Estimates for ideal, clean interfaces

Within ML-r²SCAN+rVV10, IrSi(010) on top of YGe(001) is found to have a work of separation of 2.59 J/m². Au(111) on top of Ti₃O(0001) was studied in ML-r²SCAN+rVV10, where its work of separation equals 4.74 J/m². Within ML-r²SCAN+rVV10, PtSn(101̄0) on top of rhombohedral MoS₂(0001) (remark: this method failed a lab check: work of separation) is found to have a work of separation of 0.48 J/m². Within ML-r²SCAN+rVV10, Mg(0001) on top of TiGe₂(010) is found to have a work of separation of 1.45 J/m². Within ML-r²SCAN+rVV10, R-3m PtCoO2(0001) on P63/m Sr3GaN3(0001) (remark: this method failed a lab check: work of separation) is found to have a work of separation of 3.1 J/m². Within ML-r²SCAN+rVV10, HfTe₂(0001) on top of InBi(001) is found to have a work of separation of 0.29 J/m². Within ML-r²SCAN+rVV10, Pbam Ti9Se2(010) on R-3m BaNiF6(10-10) (remark: this method failed a lab check: work of separation) is found to have a work of separation of 4.1 J/m². LaMg(100) on top of CuPN₂(101) was studied in ML-r²SCAN+rVV10 (remark: this method failed a lab check: work of separation), where its work of separation equals 3.76 J/m². Within ML-r²SCAN+rVV10, YAg(111) on top of MgB₄(100) (remark: this method failed a lab check: work of separation) is found to have a work of separation of 2.63 J/m². Within ML-r²SCAN+rVV10, ScB₁₂(100) on top of Ti₅Al₂C₃(0001) is found to have a work of separation of 5.05 J/m². YRh₂(111) on top of ZrS₃(001) was studied in ML-r²SCAN+rVV10 (remark: this method failed a lab check: work of separation), where its work of separation equals 2.13 J/m². Li₂Se(110) on top of Ba₂SnO₄(001) was studied in ML-r²SCAN+rVV10, where its work of separation equals 0.75 J/m². Within ML-r²SCAN+rVV10, P4/mmm Ba2Nb5O9(001) on Fm-3m Au(110) is found to have a work of separation of 1.61 J/m². Within ML-r²SCAN+rVV10, Pm-3m ThTe(110) on Fm-3m Al(110) is found to have a work of separation of 1.75 J/m². Mo₂GaC(0001) on top of TaN(101̄1) [P6̄2m] was studied in ML-r²SCAN+rVV10, where its work of separation equals 4.41 J/m². Within ML-r²SCAN+rVV10, Hf₂S(101̄2) on top of CuAu(001) is found to have a work of separation of 3.74 J/m². Nb₃Se₄(101̄0) on top of Rh(111) was studied in ML-r²SCAN+rVV10, where its work of separation equals 2.18 J/m². Cmc21 ZrGeTe4(010) on F-43m GaP(100) was studied in ML-r²SCAN+rVV10, where its work of separation equals 0.3 J/m². PrAlO₃(112̄0) on top of CuGaS₂(110) was studied in ML-r²SCAN+rVV10, where its work of separation equals 1.27 J/m². Within ML-r²SCAN+rVV10, LiB₃O₅(100) on top of ScAlO₃(100) is found to have a work of separation of 2.26 J/m². Fm-3m CoSi2(111) on Cmmm Ta5B6(010) was studied in ML-r²SCAN+rVV10, where its work of separation equals 4.07 J/m². Within ML-r²SCAN+rVV10, P42/mnm MoO2(100) on P63/mmc Tc(0001) is found to have a work of separation of 3.28 J/m². Within ML-r²SCAN+rVV10, TaS₃(101̄) on top of CuGaSe₂(101) (remark: this method failed a lab check: work of separation) is found to have a work of separation of 0.34 J/m². V₃Si(111) on top of bcc W(110) was studied in ML-r²SCAN+rVV10, where its work of separation equals 5.04 J/m². KAs(010) on top of Al₅C₃N(0001) was studied in ML-r²SCAN+rVV10, where its work of separation equals 0.32 J/m². Within ML-r²SCAN+rVV10, Mo₂N(101) on top of Cu₃Al(100) is found to have a work of separation of 3.9 J/m². Bi₂Ru₂O₇(100) on top of cubic TaN(100) was studied in ML-r²SCAN+rVV10, where its work of separation equals 2.67 J/m². Within ML-r²SCAN+rVV10, Tm(0001) on top of Sr(101̄0) is found to have a work of separation of 1.42 J/m². Ta₃Al₂C(100) on top of NiSi(001) was studied in ML-r²SCAN+rVV10, where its work of separation equals 3.85 J/m². Ni₃N(101̄1) on top of hexagonal NbN(101̄1) was studied in ML-r²SCAN+rVV10, where its work of separation equals 4.29 J/m². Within ML-r²SCAN+rVV10, Ge₂ON₂(010) on top of ZnO(101̄0) is found to have a work of separation of 2.55 J/m². Within ML-r²SCAN+rVV10, LaZn₅(0001) on top of PbO(100) (remark: this method failed a lab check: work of separation) is found to have a work of separation of 0.57 J/m².